Task: estimate the ML-DFT-r2SCAN result for the a-HfO2–largely disordered SrZr interface (remark: a learned potential made the glass; this method failed a lab check).
Answer: effective work function 3.29 eV

Task: estimate the ML-HSE06 + SOC result for Ge/In0.375Al0.0625Ga0.5625As0.125P0.875 on Ge(110) (remark: this method failed a lab check).
Answer: electron barrier from the first layer into the second 0.25 eV

Task: estimate the ML-r²SCAN with HSE06 band edges result for a Mo2B/InGaP2 (110) Schottky contact (remark: this method failed a lab check).
Answer: electron barrier 0.71 eV

Task: estimate the ML-DFT-r2SCAN result for a neutral Hf vacancy (VHf) in hafnium diarsenide (C2/m) (in the hafnium-rich limit).
Answer: defect formation energy 4.18 eV

Q: What does ML-DFT-r2SCAN give for Ca2La3Sb3O14 (R-3m)?
A: The mean electron mass is 0.46 electron masses.

Q: What does ML-r²SCAN+rVV10 with HSE06 band edges give for I41md NbAs(001) on R-3c Al2O3(0001), fit 4 (remark: this method failed a lab check)?
A: The electron barrier is 3.64 eV.

Q: What does ML-r²SCAN+rVV10 give for a neutral Sc vacancy (VSc) in scandium bismuth sulfide (ScBi3S6) (P21/m) (in the scandium-rich limit)?
A: The defect formation energy is 7.03 eV.

Task: estimate the ML-DFT-r2SCAN result for Ti2VTa intermetallic (P4/mmm).
Answer: bulk modulus 126 GPa

Task: estimate the ML-DFT-r2SCAN result for Ca7Ti2Be4BN11 (P-4m2).
Answer: energy of formation -1.34 eV per atom

Q: What does ML-r²SCAN+rVV10 give for the (011) surface of Nb2Al3 (Pmmn)?
A: The work function is 4.37 eV.

Q: What does ML-r²SCAN+rVV10 with HSE06 band edges give for La2Hf2O7 (110) with a HfB12 (110) overlayer (remark: this method failed a lab check)?
A: The electron barrier is 2.01 eV.

Q: What does ML-DFT-r2SCAN give for PbY4Ti4O15 (P-3c1)?
A: The electronic permittivity is 5.69.

Task: estimate the ML-DFT-HSE06 result for Fe2Cr(SO4)3 (R-3c).
Answer: predicted band gap 2.27 eV

Task: estimate the ML-r²SCAN+rVV10 with HSE06 band edges result for the La4Ti3O12 (10-14)/YN (100) heterointerface, fit 2.
Answer: valence offset (film less substrate) -2.53 eV

Task: estimate the ML-DFT-r2SCAN result for Sc2Ru3Sn intermetallic (Cmmm).
Answer: shear modulus 80 GPa

Task: estimate the ML-DFT-HSE06 result for substitutional Mo on the vanadium site (Mo_{V}) in bismuth orthovanadate (I41/amd) (remark: further charges may be stable).
Answer: transition level above valence band (+1/0) 3.08 eV

Q: What does ML-r²SCAN+rVV10 give for Ir2I3Br3 (Cmc21)?
A: The mean electron mass is 1.44 electron masses.

Q: What does ML-DFT-r2SCAN give for amorphous Fe55Nb26B13W6 (remark: a learned potential made the glass; the modulus is about 15% above a fully relaxed glass's)?
A: The Young's modulus is 153 GPa.

Task: estimate the ML-r²SCAN+rVV10 result for tantalum zirconium titanium oxide glass (Ta0.87Zr0.09Ti0.04O2.435) (remark: a learned potential made the glass).
Answer: formation energy -3.09 eV/atom

Task: estimate the ML-DFT-HSE06 result for barium strontium titanium nitride (Ba2Sr2TiN4) (R3).
Answer: predicted band gap 2.16 eV

Task: estimate the ML-DD-RSH-CAM result for a H interstitial defect (H_{i}) in potassium tellurate(IV) (P-3) (remark: further charges may be stable).
Answer: transition level above valence band (0/-1) 5.01 eV

Q: What does ML-DFT-r2SCAN give for Pu2TeCl2 (R-3m)?
A: The predicted band gap is 0.00 eV.

Q: What does ML-r²SCAN+U give for Sr2AgNi2V3O12 (Pmm2)?
A: The bulk modulus is 98 GPa.

Task: estimate the ML model of the study of adsorption in HSE06+D4 (starting from r²SCAN+rVV10's structures) result for the (010) face of gold vanadium telluride (AuV2Te3) (Immm).
Answer: adsorption energy of CO by HSE06+D4 -0.71 eV

Q: What does ML-HSE06 + SOC give for the InAs1−xPx (x = 0.5)/InP heterojunction, (110) orientation, at the in-plane lattice constant of GaSb (remark: this method failed a lab check)?
A: The electron barrier from the first layer into the second is 0.13 eV.

Q: What does ML-DFT-r2SCAN give for DyZr6In3SbPd4 (C2)?
A: The bulk modulus is 116 GPa.

Task: estimate the ML-DFT-HSE06 result for Ga6O2N (Pnnm).
Answer: predicted band gap 0.00 eV

Task: estimate the ML-DFT-r2SCAN result for Mg3OS2(103) surface (Immm) (from the bulk band edges).
Answer: ionization potential 5.24 eV

Q: What does ML-DFT-HSE06 give for Mg16Se13Te3 (P63/mmc)?
A: The predicted band gap is 2.19 eV.

Task: estimate the ML-r²SCAN with HSE06's shift result for ZrHfON glass (23.8 at.% Zr, 14.6 at.% Hf, 30.8 at.% O and 30.8 at.% N) (remark: a learned potential made the glass; this method failed a lab check).
Answer: predicted Tauc gap 3.03 eV

Q: What does ML-DD-RSH-CAM give for a Li vacancy (VLi) in LiGeGaO4 (I-4) (remark: further charges may be stable)?
A: The transition level above valence band (+1/0) is 1.78 eV.

Task: estimate the ML-DFT-r2SCAN result for an AuSn/ZnS (001) Schottky contact.
Answer: interface energy 0.74 J/m²